| Formula | Symmetry | System | Functional | Remark | Result |
|---|---|---|---|---|---|
| La$_{31}$Ta$_{4.2}$Hf$_{2.6}$O$_{62.2}$ glass | - | - | ML-r2SCAN+rVV10 | a learned potential made the glass | Young's modulus 84 GPa |
| 2L-PbBi$_{2}$S$_{4}$ | - | - | ML-r2SCAN+rVV10 | this method failed a lab check | work of separation 0.280 J/m² |
| tetragonal Ba$_{2}$SnS$_{4}$ | I4/mmm, No. 139 | Ni replacing Sn | ML-r2SCAN with HSE06 band edges | further charges may be stable | transition level above valence band (0/-1) 0.86 eV |
| tetragonal CaY$_{14}$HfON$_{15}$ | P4mm, No. 99 | - | ML-r2SCAN+rVV10 | - | energy of formation -2.10 eV/atom |
| triclinic C$_{5}$H$_{15}$NO$_{6}$P$_{2}$ | P$\bar{1}$, No. 2 | - | ML-r2SCAN+rVV10, without spin-orbit coupling, over all directions | - | mean electron mass 0.87 m_e |
| monoclinic Ca$_{6}$Te$_{5}$S (001) | C2/m, No. 12 | from the bulk band edges | ML-hybrid DFT (HSE06) | - | ionization energy 5.00 eV |
| Al$_{33}$Zr$_{3.6}$Si$_{3.2}$O$_{54.8}$N$_{5.4}$ glass | - | - | ML-r2SCAN with HSE06's shift | a learned potential made the glass; this method failed a lab check | predicted Tauc gap 5.09 eV |
| GeSiSe glass (atomic ratio Ge:Si:Se = 22:9:69) | - | - | ML-r2SCAN+rVV10 | a learned potential made the glass | formation energy -0.24 eV/atom |